Crystal; Space group; Case; Functional; VBM depth below vacuum [eV]
Hf2MgSeO6; C2/m; (112) slab; ML-r2SCAN+U; 5.91
Li4CrAsO6; C2; (110) slab; ML-r2SCAN+U; 4.57
KBiSnS3; P21/m; (301) slab; ML-r2SCAN+rVV10; 4.42
magnesia (MgO); I-4m2; (118) slab; ML-r2SCAN+U; 5.46
Ce2ThO6; Immm; (103) slab; ML-DFT (r2SCAN); 6.39
TiP4O12; C2/c; (20-1) surface; ML-DFT (r2SCAN); 8.86
Cs3VNb2(BO3)6; P-1; (0001) surface; ML-DFT (r2SCAN); 5.25
La2ScN3; P-3m1; (10-12) slab; ML-r2SCAN+rVV10; 2.95